Estimates for ideal, clean interfaces

When a film of hexagonal InN(0001)A on cubic BAs(111)B is calculated with surrogate r²SCAN+rVV10, the work of separation is 4.5 J/m².

When a film of tetragonal Ti5Si4(101) on cubic Rb2O(110) is calculated with surrogate r²SCAN+rVV10 (remark: this method failed a lab check: work of separation), the work of separation is 1.3 J/m².

We ran surrogate r²SCAN+rVV10 on a film of orthorhombic TiSi(210) on cubic V3Sn(100) and found that its work of separation is 3.7 J/m².

We ran surrogate r²SCAN+rVV10 on a film of tetragonal HgCdTe2(100) [zincblende (110)] on rhombohedral CuRhO2(10-14) and found that its work of separation is 1 J/m².

When a film of monoclinic TaTe2(20-1) on cubic HfMo2(100) is calculated with surrogate r²SCAN+rVV10, the work of separation is 2.1 J/m².

We ran surrogate r²SCAN+rVV10 on P63/mcm Sc5Ge3(10-11) on P-3m1 SrMg2Sb2(0001) (remark: this method failed a lab check: work of separation) and found that its work of separation is 1.3 J/m².

We ran surrogate r²SCAN+rVV10 on a film of hexagonal MgTe(10-10) on tetragonal CaWO4(001) and found that its work of separation is 0.4 J/m².

We ran surrogate r²SCAN+rVV10 on a film of Sb(0001) on olivine-structured BeAl2O4(101) (remark: this method failed a lab check: a work of adhesion's change between two substrates) and found that its work of separation is 0.4 J/m².